# Surrogate-model predictions for real and hypothetical materials

We ran ML-r2SCAN on Sc3LaCa3O9 in No. 14 and found that its estimated dE_g/d ln V is -0.64 eV.
We ran ML-r2SCAN on Na3Br4 in No. 122 and found that its estimated dE_g/d ln V is 0.63 eV.
When BeS2C2N2 in No. 2 is calculated with ML-r²SCAN+rVV10, the estimated dE_g/d ln V is 1.71 eV.
When LaCrIrO6 in C2 is calculated with ML-r²SCAN+U, the estimated dE_g/d ln V is 0.74 eV.
We ran ML-r²SCAN+rVV10 on SnSrMg2Se4 in No. 10 and found that its estimated dE_g/d ln V is 2.19 eV.
We ran ML-r2SCAN on CsBe2BO3F2 in No. 155 and found that its estimated dE_g/d ln V is -6.37 eV.
We ran ML-r²SCAN+rVV10 on Ag2SrGeSeS3 in No. 8 and found that its estimated dE_g/d ln V is 0.95 eV.
When Zr3MgBa2O9 in No. 156 is calculated with ML-r2SCAN, the estimated dE_g/d ln V is -1.88 eV.
When C5H9AlN2O8 in No. 20 is calculated with ML-r²SCAN+rVV10, the estimated dE_g/d ln V is 0.52 eV.
We ran ML-r2SCAN on LiIn7Cu2Pb3S16 in I-4 and found that its estimated dE_g/d ln V is -0.09 eV.
When Ca5Fe2Cl12F4 in Ccce is calculated with ML-r2SCAN, the estimated dE_g/d ln V is 0.52 eV.
When Co2TaSr3P4O18 in No. 14 is calculated with ML-r2SCAN, the estimated dE_g/d ln V is 0.88 eV.
We ran ML-r²SCAN+rVV10 on V3Cr2TlS8 in No. 8 and found that its estimated dE_g/d ln V is 0.80 eV.
We ran ML-r2SCAN on AgIn5F8 in No. 82 and found that its estimated dE_g/d ln V is 2.18 eV.
When CoCuTc2F12 in R-3 is calculated with ML-r²SCAN+U+rVV10, the estimated dE_g/d ln V is 0.19 eV.